Estimates for ideal, clean interfaces

crystal; functional; remark; result
Im-3m Nb(110) on Fm-3m Co2MnGe(111); ML-predicted r²SCAN+rVV10; -; ideal work of separation (W_sep) 4.8 J m⁻²
Co(0001)–Ti-terminated TiB2(0001) (aluminium diboride structure) interface; ML-predicted r²SCAN+rVV10; this method has passed no lab check, and failed one on pairs that react; separation work 5.3 J m⁻²
Pn-3m Ag2O(110) on P42/mnm SnO2(100); ML-predicted r²SCAN+rVV10; -; ideal work of separation (W_sep) 1 J m⁻²
orthorhombic SiS2(110) deposited on tetragonal ZnGeP2(100); ML-predicted r²SCAN+rVV10; -; ideal work of separation (W_sep) 0.2 J m⁻²
WC-type MoP(10-10) deposited on orthorhombic Pd3S(001); ML-predicted r²SCAN+rVV10; -; ideal work of separation (W_sep) 2.5 J m⁻²
Fm-3m PbSe(100) on P42/m PdS(001); ML-predicted r²SCAN+rVV10; -; ideal work of separation (W_sep) 0.8 J m⁻²
orthorhombic Y3Ge5(010) deposited on tetragonal TaO2(110); ML-predicted r²SCAN+rVV10; -; ideal work of separation (W_sep) 2 J m⁻²
hexagonal MoN(11-20) deposited on hcp Os(10-11); ML-predicted r²SCAN+rVV10; -; ideal work of separation (W_sep) 5.5 J m⁻²
rhombohedral Ni3Se2(01-12) deposited on hexagonal Cd(10-10); ML-predicted r²SCAN+rVV10; -; ideal work of separation (W_sep) 1.1 J m⁻²
rhombohedral KErTe2(10-14) deposited on cubic ScPtSb(110); ML-predicted r²SCAN+rVV10; -; ideal work of separation (W_sep) 0.9 J m⁻²
tetragonal MoSi2(110) deposited on tetragonal CuMnAs(001); ML-predicted r²SCAN+rVV10; -; ideal work of separation (W_sep) 3.4 J m⁻²
rock-salt PaAs(100) deposited on orthorhombic Y3Ge5(001); ML-predicted r²SCAN+rVV10; -; ideal work of separation (W_sep) 1.6 J m⁻²
C15 YPt2(110) deposited on cubic HfB12(100); ML-predicted r²SCAN+rVV10; -; ideal work of separation (W_sep) 3.6 J m⁻²
Ca(001)–BeAl2O4(100) (olivine structure) interface; ML-predicted r²SCAN+rVV10; this method failed a lab check: a work of adhesion's change between two substrates; separation work 1.8 J m⁻²
orthorhombic NiGe(001) deposited on monoclinic Ni5Ge3(110); ML-predicted r²SCAN+rVV10; -; ideal work of separation (W_sep) 3.1 J m⁻²
monoclinic BaTi2O5(10-1) deposited on tetragonal PbTiO3(100); ML-predicted r²SCAN+rVV10; -; ideal work of separation (W_sep) 1.7 J m⁻²